Formula & Symmetry & System & Theory & Remark & Transition level ε(+1/0) measured from the VBM [eV] \\
\hline
monoclinic BaBi₂O₄ & No. 11 & Bi vacancy (VBi) & ML-r2SCAN with HSE06 band edges & further charges may be stable & 1.07 \\